Learned estimates of DFT results for real and hypothetical materials (not first-principles results):

Formula, Symmetry, Theory, Remark, Result
ReSnIr4Au, P-6, ML-DFT-r2SCAN, -, plasma frequency 3.91 eV
Li3Mg4S12, P1, ML-r2SCAN and HSE06, -, static dielectric constant 10.0
La5SbTe4, R-3m, ML-r2SCAN+rVV10, -, predicted band gap 0.00 eV
Ca3AgGe3, Cmcm, ML-DFT-r2SCAN, -, bulk modulus 55 GPa
"glassy zirconium bismuth niobium oxide (Bi/(Zr+Bi+Nb) = 0.35, Nb/(Zr+Bi+Nb) = 0.2)", -, ML-r2SCAN+rVV10, a learned potential made the glass, formation energy -2.77 eV/atom
"glassy tantalum silicon aluminum oxide (Si/(Ta+Si+Al) = 0.19, Al/(Ta+Si+Al) = 0.17)", -, ML-DFT-r2SCAN, a learned potential made the glass, static dielectric constant 11.9
monolayer SnS2 on VSe2, -, ML-r2SCAN+rVV10, -, unrelaxed work of separation 0.24 J/m²
amorphous Si73B15Al12 oxynitride with 54% N, -, ML-r2SCAN+rVV10, a learned potential made the glass, density 2.70 g/cm³